{"compound": "cesium lanthanum zinc selenide (CsLaZnSe3)", "space_group": "Cmcm, #63", "method": "an ML model of an optimally tuned hybrid with spin-orbit coupling", "estimated energy gap [eV]": 3.76}